a-HfSiO4 with a CoY metal gate; ML-r2SCAN meta-GGA (remark: a learned potential made the glass); unrelaxed W_ad: 2.26 J/m^2
K2PoI6 [P2_1/c], lanthanum substitutional on potassium; ML-r2SCAN+rVV10 with HSE06 band edges (remark: further charges may be stable); (0/+1) donor level above the valence band: 1.75 eV
GeSnO3 [R3m]; ML-r2SCAN meta-GGA; predicted energy band gap: 2.40 eV
CuTe on Si(001), with segregated S; ML-r2SCAN with HSE06 band edges (remark: this method failed a lab check); E_c − E_F at the interface: 0.30 eV
ScIn2TaO6 [P312]; ML-r2SCAN meta-GGA; electron band mass: 0.65 m_e
Zr16Si14SnGe [Amm2]; ML-r2SCAN, quasi-harmonic to first order; r2SCAN-calculated average linear thermal expansivity at T = 300 K: 8.2 ×10⁻⁶ K⁻¹
Mn [P4_132], Ir at infinite dilution; ML-r2SCAN meta-GGA; heat of solution with respect to the pure elemental solute: -1.09 eV
BaGa2GeS6 [P1]; ML-r2SCANh; ε_s: 12.8
(11-20)-oriented BaMg6Sr4 surface [P-6m2]; ML-r2SCAN meta-GGA; work function: 2.69 eV
a-Si17.4Ti8.7Al8.7O65.2; an ML model of a learned potential; mass density (ρ): 2.62 g/cm3
MgMnSi [P4/nmm]; ML-DFT (PBEsol); bulk resistivity at room temperature: 72 μΩ·cm
Yb5Ru19P12 [P4mm]; ML-DFT (PBEsol); bulk resistivity at room temperature: 63 μΩ·cm
W2B contact to Si(110); ML-r2SCAN with HSE06 band edges (remark: this method failed a lab check); E_c − E_F at the interface: 0.47 eV
I-42d AgInTe2(001) on P42/mnm GeO2(100); ML-r2SCAN+rVV10 (remark: this method failed a lab check); work of separation: 0.36 J/m^2
SrHfO3 [Pnma], migration of the strontium vacancy, ion charge: 2, path: the easiest; ML-r2SCAN on a learned potential's paths; migration energy: 3.51 eV
ThCo2Ga2 [I4/mmm]; ML-r2SCAN meta-GGA; bulk resistivity at room temperature: 26.7 μΩ·cm
amorphous Al70P27Fe3 oxide; ML-r2SCAN+rVV10 (remark: a learned potential made the glass); Young's modulus of elasticity: 110 GPa
CaEu4O5 [I4/m]; ML-r2SCAN meta-GGA; predicted energy band gap: 0.00 eV
Ti5Te4(110)/ZrCoBi(110) stack; ML-r2SCAN+rVV10 with HSE06 band edges (remark: this method failed a lab check); E_c − E_F at the interface: 0.56 eV
Zn2Si2Sb3P [C2]; ML-HSEsol (remark: without LO-TO splitting); highest-frequency Γ mode without LO–TO splitting: 443 cm-1
a-HfO2 with a Bi3Cu metal gate; ML-r2SCAN meta-GGA (remark: a learned potential made the glass); unrelaxed W_ad: 0.20 J/m^2
BL TaMoS4; ML-r2SCAN+rVV10 (remark: this method failed a lab check); work of separation: 0.376 J/m^2
MgCoSb6 [C2/c], migration of the cobalt vacancy, path: the easiest; ML-r2SCAN+rVV10 on a learned potential's paths; migration energy: 2.23 eV
Cs2KSbBr6 [I-42d]; ML-r2SCAN+rVV10; predicted energy band gap: 3.01 eV